# Neural-network predictions for possibly hypothetical materials

With ML-G0W0 with spin-orbit coupling, we obtain for strontium bismuth oxide (Sr2Bi2O5) in P21/c, No. 14 an estimated E_gap of 3.34 eV. With ML-HSE06 hybrid DFT, we obtain for Sr19O18(O2) in P4/nnc, No. 126 an estimated E_gap of 4.13 eV.